# Estimates from a network trained on simulations for real and hypothetical materials

ML-r2SCAN with HSE06's shift run on amorphous Ti78Ge22 oxide (remark: a learned potential made the glass; this method failed a lab check) finished: predicted Tauc gap = 4.13 eV
ML-r2SCAN run on Zn3AuCo2 (Cmmm, no. 65) finished: formation energy = -0.06 eV/atom
ML-HSE06 run on amorphous La62Sb38 oxynitride with 9% N (remark: a learned potential made the glass) finished: predicted gap with tail states = 3.77 eV
ML-r2SCAN+rVV10 run on glassy (Ga2O3)0.385(In2O3)0.325(ZnO)0.291 (remark: a learned potential made the glass) finished: formation energy = -1.85 eV/atom
ML-HSE06 + spin-orbit coupling run on SiGe (15.625% Ge)/In0.25Al0.0625Ga0.6875P heterojunction (substrate: Si(001)) (remark: this method failed a lab check) finished: hole barrier from the first layer into the second = 0.19 eV
ML-HSE06 run on Ca4AcO10Al3 (Cm, no. 8) finished: predicted band gap = 5.54 eV
ML-r2SCAN+rVV10 run on ZnTe(110) [F-43m]/CuAlSe2(110) [I-42d] interface (remark: this method failed a lab check) finished: work of separation = 0.39 J/m²
ML-r2SCAN run on Au2Pt (C2/m, no. 12) finished: formation energy = 0.02 eV/atom
ML-r2SCAN with hybrid band edges run on GaN–a-Ga0.9B0.1O1.5 interface (remark: a learned potential made the glass; this method failed a lab check) finished: electron barrier = 0.65 eV
ML-r2SCAN with HSE06 band edges run on RhTe on InP(110) (remark: this method failed a lab check) finished: electron barrier = 0.42 eV
ML-r2SCAN+rVV10 run on Ge3Ir2S3 (R-3, no. 148) (remark: without LO-TO splitting) finished: highest zone-center phonon frequency = 394 cm-1
ML-HSE06 run on CrSe2O5 (Pbcn) finished: predicted band gap = 3.17 eV
an ML model of a learned potential run on amorphous As37Sb36Se14Te13 finished: density = 5.50 g/cm³
ML-r2SCAN run on amorphous Ta82Si18 (remark: a learned potential made the glass; the modulus is about 15% above a fully relaxed glass's) finished: Young's modulus = 175 GPa
ML-r2SCAN run on ZnBiO3 (R3, no. 146), neutral missing Bi atom, bismuth chemical potential at its upper limit finished: formation energy = 3.81 eV
ML-r2SCAN+rVV10 run on In10NaRb18Cs2As17 (P-1, no. 2) finished: bulk modulus = 19.7 GPa
ML-r2SCAN run on Pb7Ti2 (C2/m, no. 12) finished: predicted band gap = 0.00 eV
ML-r2SCAN run on CuPtMo3N(100) (P213, no. 198) finished: surface energy = 2.70 J/m2
ML-r2SCAN run on In in Pd at 600 K finished: free energy of segregation to grain boundaries = -0.10 eV
ML-r2SCAN+D3 run on glassy Ga17Si13S70 (remark: a learned potential made the glass) finished: formation energy = -0.48 eV/atom
ML-r2SCAN run on InAs(001)–Au3In interface finished: interface energy = 0.43 J/m²
ML-r2SCAN run on Sr4Ca6Nb4Tc6S21O14 (C2) finished: bulk modulus = 62 GPa
ML-r2SCAN run on Li6Se4 (P3112, no. 151) finished: formation energy = -1.21 eV/atom
ML-r2SCAN+rVV10 run on BaSiSeS2 (Pnma, no. 62) (remark: without LO-TO splitting) finished: highest zone-center phonon frequency = 594 cm-1